Machine-learning estimates, not calculations

According to ML-predicted r²SCAN+rVV10, a Fd-3m Fe$_{3}$O$_{4}$(100)/Pm-3m RuAl(100) junction has a work of separation of 4.3 J m-2.
According to ML-predicted r²SCAN+rVV10, Ta(110) deposited on MgWO$_{4}$(−111) (remark: this method failed a lab check: a work of adhesion's change between two substrates) has a work of separation of 2.2 J m-2.